Estimates, from a fitted model

Columns: ML-estimated highest zone-center phonon frequency [cm⁻¹]; ML-estimated bulk modulus B [gigapascals]; ML-estimated Debye temperature [kelvin]; ML-estimated thermal conductivity k [W m⁻¹ K⁻¹]; ML-estimated volume per atom [Å³]
CoSbSe [P213]: 285 110 375 6.2 18.11
Li2Mn3FeS8: 405 57 338 1.9 18.18
Na2CdSnTe4: 208 20 144 0.57 31.3
SrY2NiS5: 381 68 305 1.6 21.3
Ba2H: 379 13 139 13 38.1
YbCoB5S10: 872 51 339 3.1 17.89
LaNbSBr6: 339 21 151 0.73 30.1
Fe1.6779Sb0.7191Mn0.588O4: 712 160 473 3.8 11.13
Dy4Al3InO12: 743 190 533 3.3 11.16
Mg3Ga7AgSe14: 327 44 232 1.3 24.8
Hf9Sc2B30: 958 230 734 45 9.66
TiGe3H2O9: 1835 77 490 3.1 11.07
Sr3MgIn6IrO15: 712 150 393 2.4 13.07
Sr5Ho8Zn4O21: 661 130 407 2.0 13.37
NaMg2IO6: 731 100 518 3.4 11.35
Sr2CaSi2O7: 1006 100 496 1.9 14.13
Y3W(ClSe2)3: 338 38 203 1.2 25.4
NbTe3: 232 46 187 9 26.6
Ba0.6Sr1.4Fe0.47Ni0.5Te0.94O6 [C2/m, #12]: 755 130 402 2.1 13.04
KN2 [I4/mmm, #139]: 2137 24 272 4.6 18.50
AsAg3O3: 678 46 175 0.68 14.91
GeOsO4: 801 250 520 11 10.30
AlNb3O9 [P21/m]: 954 150 533 2.3 12.16
Eu3Si2: 260 40 217 1.6 28.6